Machine-learning estimates, not calculations

We ran ML-estimated HSE06 on a pair made of yttrium replacing hafnium and a sodium interstitial in baddeleyite-type HfO₂ (remark: shallow levels aren't counted) and found that its (1-/2-) defect level above the top of the valence band is 5.66 eV.